According to ML-r²SCAN+rVV10, monoclinic C₁₂H₁₆N₂Se₄S₂ in P2₁ has a mh of 4.9 mₑ.
At the ML-r2SCAN meta-GGA level, triclinic Pa₃Cr₄Ag₃Sn₂O₂₄ in P1 shows a mh of 8.3 mₑ.
According to ML-r2SCAN meta-GGA, monoclinic NaSrAlTiO₅ in C2 has a mh of 2.24 mₑ.
At the ML-r²SCAN+U level, tetragonal Ba₆Zr₂Ti₂SnRuO₁₈ in I4/mmm shows a mh of 4.1 mₑ.
At the ML-r²SCAN, averaged at 300 K, over all directions level, monoclinic Li₃Be₂Ge₃Te₆S₂ in P2₁ shows a mean hole effective mass mh* of 1.12 mₑ.
At the ML-r2SCAN meta-GGA level, SrYMgWIO9 in P-31c shows a mh of 6.0 mₑ.
At the ML-r2SCAN meta-GGA level, K3LiGeO4 in C2221 shows a mh of 10.6 mₑ.
At the ML-r²SCAN+rVV10 level, orthorhombic ordered UAt₂Br₀.₅Cl₀.₅ in Cmcm shows a mh of 13.4 mₑ.
At the ML-r2SCAN meta-GGA level, triclinic La₃ZnAgW₂O₁₂ in P-1 shows a mh of 6.3 mₑ.
At the ML-r2SCAN meta-GGA level, monoclinic Ti₇SiO₁₆ in Cc shows a mh of 4.5 mₑ.
At the ML-r²SCAN+rVV10 level, tetragonal Tl₂SiCl₅F in I4mm shows a mh of 1.13 mₑ.
At the ML-r2SCAN meta-GGA level, BaCaMgF6 in P-31c shows a mh of 11.4 mₑ.